In<sub>2</sub>RhLa<sub>3</sub>(11-26) surface (R-3m); ML-r2SCAN meta-GGA; work function Φ: 2.95 eV
TiAsTe (Immm), (013) surface; ML-r2SCAN meta-GGA; work function Φ: 4.96 eV
Dy<sub>5</sub>Co<sub>2</sub>O<sub>12</sub>(100) surface (C2/m); ML-r2SCAN+rVV10; work function Φ: 3.88 eV
AlCd<sub>4</sub>(211) surface (Im-3m); ML-r2SCAN meta-GGA; work function Φ: 4.01 eV